Estimates, from a fitted model

For each compound: ML-estimated fundamental band gap [eV]; ML-estimated average atomic volume [Å^3]; ML-estimated melting point T_m [K]; ML-estimated highest Γ-point phonon frequency [cm^-1]
Be0.95Cd0.05Te: 2.9, 23, 1690, 511
Al0.033Cd0.926In0.033Te1.008: 1.6, 33, 1195, 219
Mn3V1.3Sb0.7O8: 2.2, 12.4, 1439, 851
Cs2AgBiBr1.61I4.39: 2.0, 41, 792, 159
KMn2Ge3Se7: 1.8, 26, 968, 282
Sr0.96Ca0.04Sc2S4: 2.4, 21, 1819, 376
SnTeO: 0.9, 23, 1079, 534
Rb0.08Cs1.92InNaBr6: 3.5, 35, 867, 213
NaTi2Fe5O12 (Pbam): 1.8, 10.9, 1615, 770
Ce4In0.97Ga0.03BiS9: 1.7, 25, 1680, 338
CaPtGe3S8: 2.0, 22, 1072, 431
BaCdGeS4: 3.3, 26, 1313, 422
AlSb0.1As0.9: 1.9, 23, 1736, 384
Zn0.9Cd0.1SiAs2: 1.8, 22, 1284, 408
MnBiS3: 1.0, 22, 1148, 320
K3Ta3(GaO6)2: 4.2, 14.0, 1657, 910
K2TeBr5.95Cl0.05: 2.1, 34, 898, 213
FeCdSO: 1.7, 17.5, 1490, 550
SnIn6S10 (P3121): 2.0, 23, 1160, 353
CsZn0.16W1.84O6: 3.4, 15.7, 1287, 1008
Tm3Ga5O12 garnet: 5.0, 11.4, 2079, 774
SmKSiS4: 3.4, 25, 1323, 530
Rb2In2SnTe6: 1.1, 38, 860, 207
SbI2.25Tl0.75: 1.5, 40, 580, 144